Machine-learning estimates, not calculations

Compound & Symmetry & Case & Theory & Result \\
\hline
Si-I & - & Cu at an interstitial site next to the Sb-on-Si substitution & ML-HSE06 & binding energy (positive if they attract) (between neutral defects) 0.25 eV \\
monoclinic HfO2 & P21/c & Si on the O site next to a Cu atom at an interstitial site & ML-estimated HSE06 & binding energy (positive if they attract) (Si_O(-1) + Cu_i(+1) → Si_O–Cu_i(0)) 1.44 eV \\
fluorite CaF2 & - & complex of substitutional Ag on the Ca site and a single La atom replacing Ca at nearest-neighbour separation & estimated HSE06 & binding energy of the -1 complex 0.73 eV \\
β-Ga2O3 & C2/m & substitutional Ti on the Ga sublattice beside Na on the Ga site & estimated HSE06 & pair binding energy (Na_Ga(-2) + Ti_Ga(+1) → Na_Ga–Ti_Ga(-1)) 1.19 eV \\
bixbyite In2O3 & - & S_O-Zn_In pair & ML-predicted HSE06 & charge-conserving binding energy for S_O(+4) + Zn_In(-1) → S_O–Zn_In(+3) 2.93 eV \\
rutile GeO2 & - & Ca_Ge-V_O complex & ML-HSE06 & reaction energy gain for Ca_Ge(-2) + v_O(+2) → Ca_Ge–v_O(0) 2.51 eV \\
β-Si3N4 & - & nearest-neighbor pair of a Ti_Si substitution and La on the Si site & ML-predicted HSE06 & binding energy when E_F lies at the conduction band's bottom -0.7 eV \\
zircon, ZrSiO4 & - & Sn at a Si site next to an extra, interstitial N atom & ML-estimated HSE06 & Fermi-level-dependent binding energy at mid-gap 0.3 eV \\
low quartz (SiO2) & - & Sc_Si-Li_i complex & ML-predicted HSE06 & binding energy of the 0 complex 1.39 eV \\
α-Al2O3 & - & nearest-neighbor pair of a missing Al atom and a S atom occupying an O site & ML-HSE06 & binding energy (positive if they attract) (between neutral defects) 5.05 eV \\
3C-SiC & - & interstitial Fe next to an extra Be atom between lattice sites & surrogate HSE06 & complex binding energy for total charge +1 0.98 eV \\
wurtzite GaN & - & C at a site normally held by N as a nearest neighbour of substitutional F on the N site & surrogate HSE06 & pair binding energy for a Fermi level at the valence band's top 0.01 eV \\
rutile SnO2 & - & complex of a chlorine atom occupying an oxygen site and fluorine on the oxygen site & ML-estimated HSE06 & pair binding energy at total charge +2 -0.19 eV \\
wurtzite AlN & - & nearest-neighbor pair of a H interstitial and Sn on the Al site & surrogate HSE06 & fixed-charge binding energy (q = +2) -0.52 eV \\
monoclinic ZrO2 & - & complex of La in place of one Zr atom and Sb replacing a Zr atom & surrogate HSE06 & binding energy (positive if they attract) (La_Zr(+1) + Sb_Zr(+1) → La_Zr–Sb_Zr(+2)) 0.22 eV \\
hexagonal BN & - & As substituting for B and Si on the B sublattice on neighbouring sites & ML-HSE06 & binding energy associated with As_B(0) + Si_B(0) → As_B–Si_B(0) 0.61 eV \\